A fitted model's guesses for known or invented materials:

With ML-DFT (r2SCAN), we obtain for tetragonal Y3Ga12Al [P4/mmm] a predicted band-gap energy of 0.0 eV.
With ML-DFT (r2SCAN), we obtain for the (331) surface of cubic InNbRu2 [Fm-3m] a work function of 4.3 eV.
With ML-r²SCAN+rVV10, we obtain for monoclinic CdK2At2Cl2 [C2/m] an electron effective mass m* of 0.4 m_e.
With ML-r²SCAN with HSE06 band edges, we obtain for a missing O atom in triclinic LiAcPr3AuO8 [P-1] (Δμ at the growth limit of lowest defect ΔHf) (remark: further charges may be stable) a defect formation energy E^f for a mid-gap Fermi level of 1.6 eV.
Calculations on monoclinic Na2Cd(SO4)2 [C2/c] with ML-r²SCAN+rVV10 yield an electron effective mass m* of 0.6 m_e.
With ML-r²SCAN+rVV10, we obtain for Pnma YF3(010) on P63/mmc MoTe2(0001) (remark: this method failed a lab check) a work of separation of 0.3 J/m^2.
Calculations on the junction between Al0.0625Ga0.9375As0.5625Sb0.4375 and MgS1−xSex (x = 0.125), pseudomorphic on InP(001) with ML-HSE06 with spin–orbit coupling (remark: this method failed a lab check) yield an Ec(second layer) - Ec(first layer) of 0.6 eV.
With ML-r²SCAN+rVV10, we obtain for GaSb2Te4 (2L) (remark: this method failed a lab check) a work of separation of 0.33 J/m^2.